Within ML-r²SCAN, Rh2Ge in contact with c-BN(001) is found to have an interfacial energy σ of 4.54 J m⁻².